# Estimates from a network trained on simulations for possibly hypothetical materials

Q: What does ML-r²SCAN give for Sr₃ZnCu (P2₁/m)?
A: The shear modulus is 9.3 GPa.

Task: estimate the ML-r²SCAN result for BaGaAsO (P63mc).
Answer: shear modulus 32.4 GPa

Task: estimate the ML-r²SCAN result for Mg₄Cu₂ZnGa (R3̄m).
Answer: shear modulus 32.6 GPa

Q: What does ML-r2SCAN+U give for MgV₂O₆ (C2/m)?
A: The shear modulus is 44.4 GPa.